The (0001) surface of Fe3Co2Ga3 (R3m) was studied in ML-DFT-r2SCAN, where its surface energy equals 1.62 J/m². A Mg atom occupying an Y lattice site in Ag₂InYO₄ (P-3m1) was studied in ML-r2SCAN with HSE06 band edges (remark: further charges may be stable), where its transition level above valence band (0/-1) equals 0.45 eV. orthorhombic Y₃TaO₇ (010) contacted by orthorhombic YSi (111) was studied in ML-r2SCAN+rVV10 with HSE06 band edges (remark: this method failed a lab check), where its electron barrier equals 0.91 eV. Ni₈SbAs₃H₄O₂₀ (Cmmm) was studied in ML-DFT-r2SCAN (remark: without LO-TO splitting), where its highest zone-center phonon frequency equals 3198 cm⁻¹. the β-Al₂Te₃/β-AlIn₀.₂₅Ga₀.₇₅O₃ heterojunction, coherently strained to (001)-oriented β-In₀.₅Ga₁.₅O₃ was studied in an ML model of a dielectric-dependent hybrid + SOC (remark: this method failed a lab check), where its electron barrier from the first layer into the second equals 0.11 eV. Within ML-r2SCAN with HSE06 band edges, ZrOs on InGaP2(110) (remark: this method failed a lab check) is found to have an electron barrier of 0.68 eV. Within ML-DFT-r2SCAN, Y6V2Ga3Ge9Rh12 (R3) is found to have a plasma frequency of 1.67 eV. Within ML-DFT-r2SCAN, Cs₂NiAs₂ (Cmcm) is found to have a formation energy of -0.54 eV per atom. Within ML-DFT-r2SCAN, Ca₃TeSe₆ (P-1) is found to have a mean linear thermal expansion at 300 K of 16.2 ppm/K. Within ML-DFT-r2SCAN, V and Pd on each other's sites in VPd3 (Pm-3m) (charge: 0) is found to have an energy to exchange two nearby atoms of 0.78 eV. ZrSnSe3 (C2/m) was studied in ML-r2SCAN+rVV10, where its mean electron effective mass equals 0.64 electron masses. Ca2N on ZnO(000-1) was studied in ML-DFT-r2SCAN, where its interface energy equals -2.36 J/m². Ca₂Mg₃Si₂Rh₂ (Cmmm) was studied in ML-DFT-r2SCAN, where its shear modulus equals 37.5 GPa. non-crystalline SiYAlLaOxNy (Si:Y:Al:La = 36:35:22:7, O:N = 75:25) was studied in ML-DFT-HSE06 (remark: a learned potential made the glass), where its estimated gap with tail states equals 4.37 eV. non-crystalline Si₀.₉₁P₀.₀₉O₂.₀₄₅ was studied in ML-r2SCAN with HSE06's shift (remark: a learned potential made the glass; this method failed a lab check), where its estimated Tauc gap equals 7.99 eV. Within ML-DFT-HSE06, Ag₃HgMg₂In₃S₉ (Cm) is found to have an estimated band gap of 1.41 eV. Within ML-r2SCAN+rVV10, non-crystalline SiSrOxNy (Si:Sr = 89:11, O:N = 94:6) (remark: a learned potential made the glass) is found to have a density of 2.57 g/cm³. Within ML-DFT-HSE06, a (112)-oriented surface of BOI (Pnma) (from the bulk band edges) is found to have an ionization potential of 6.66 eV. the InGaAs (81.25% In)/ZnSeTe (68.75% Te) heterojunction, coherently strained to (110)-oriented InAs was studied in ML-HSE06 + SOC (remark: this method failed a lab check), where its electron barrier from the first layer into the second equals 1.10 eV. Within ML-DFT-r2SCAN, a (110)-oriented surface of Y₄RhAl₁₂ (Im-3m) is found to have a surface energy of 1.44 J/m². TiAsCu (Cmcm) was studied in ML-DFT-r2SCAN, where its formation energy equals -0.58 eV per atom. Within ML-r2SCAN+rVV10, Pnma LaGaO3(100) on R-3m RbHoS2(10-14), fit 2 (remark: this method failed a lab check) is found to have a work of separation of 0.91 J/m². Within ML-r2SCAN+rVV10 with HSE06 band edges, monoclinic MgWO₄ (010) covered by hexagonal MnTe (0001) is found to have a valence offset (film less substrate) of 2.10 eV. InAl₅Sb₂As₄ (P-4m2) was studied in ML-HSE06 with spin-orbit coupling, where its estimated band gap equals 1.22 eV. Within ML-r2SCAN+rVV10, ZnFe4Te5S (I41/acd) is found to have a formation energy of -0.16 eV per atom. Within ML-DFT-r2SCAN, LaPt₂In (Amm2) is found to have a plasma frequency of 3.99 eV. La₁₂Zn₃In₉Cu₈ (P-3m1) was studied in ML-DFT-r2SCAN, where its formation energy equals -0.43 eV per atom. Within ML-DFT-r2SCAN, a (20-1)-oriented surface of Mg₁₅TaSi₁₆O₄₈ (Cm) is found to have an ionization potential of 3.46 eV. Within ML-HSE06 on a learned potential's paths, Sᵢ diffusion in Ba₂ZnS₃ (Pnma) (path: the easiest) is found to have a migration barrier of 0.49 eV. Ti11B18C2 (Immm) was studied in ML-DFT-PBEsol, where its formation energy equals -1.08 eV per atom. Within ML-DFT-HSE06, Tl₂MgI₈ (C2/m) is found to have an estimated band gap of 1.57 eV. Within ML-DFT-r2SCAN, non-crystalline LaSiAlOxNy (La:Si:Al = 45:34:21, O:N = 86:14) (remark: a learned potential made the glass) is found to have an estimated gap with tail states of 3.53 eV.